crystal	symmetry	case	theory	remark	result
Fe1 Os1 Te4	P2/m	-	ML-DFT-r2SCAN	-	hole effective mass 0.5 m0
Ge2 Ir1 La1 Zn1	I-4m2	-	ML-DFT-r2SCAN	-	estimated band-gap energy 0.0 eV
ZrN(100)/1L PtSe2 junction	-	-	ML-r2SCAN+rVV10	-	ideal work of separation (unrelaxed) 1.6 J m⁻²
Ba2ZnNiF8	P-4	-	ML-r2SCAN+U and HSE06	-	electronic dielectric constant 2.3
Mo1 Ta1 V1 Zr1	Imm2	-	ML-DFT-r2SCAN	-	unscreened plasma frequency 3.9 eV
Ca4 Hg1 Mn3 S16 Si4	P21	-	ML-HSE06, on the structure from r2SCAN+rVV10	-	HSE06 electronic dielectric constant 5.1
NaScRaO3	C2/c	-	ML-DFT-r2SCAN	-	effective mass of electrons 0.5 m0
N6 Pb1 Sn2 Sr1 Zn2	C2/c	absolute temperature 300 K	ML-DFT-r2SCAN	-	κ_L (isotopically pure) 6 W m⁻¹ K⁻¹
monolayer TiS3 on Ti3C2Cl2	-	-	ML-r2SCAN+rVV10 with HSE06 band edges	this method failed a lab check	n-type barrier height 0.3 eV
Cs2 O4 Si1 Zn1	Cmc21	-	ML-r2SCAN+U	-	hole effective mass 7 m0
Ba1 Mo1 O6 Ra1 Zn1	Cc	absolute temperature 300 K	ML-DFT-r2SCAN	-	κ_L (isotopically pure) 2.0 W m⁻¹ K⁻¹
As1 S1 Se1 Si1 Zr2	P-4m2	-	ML-DFT-HSE06	-	estimated band-gap energy 0.0 eV
Cl3 F3 O4 Re2	Pca21	-	ML-r2SCAN+rVV10	-	effective mass of electrons 19 m0
InAlN (In content 37.5%)/In0.1875Al0.5Ga0.3125N heterojunction, (0001) orientation, at the in-plane lattice constant of Mg0.25Zn0.75O	-	-	ML-HSE06 + SOC	this method failed a lab check	conduction-band offset (In0.1875Al0.5Ga0.3125N minus In0.375Al0.625N) 0.4 eV
As4 Cd1 In2 Sn1(110)	I-42m	from the bulk band edges	ML-DFT-HSE06	-	IP 5.2 eV
La3Cu2Ag	P-3m1	-	ML-DFT-r2SCAN	-	modulus of elasticity in shear 19 GPa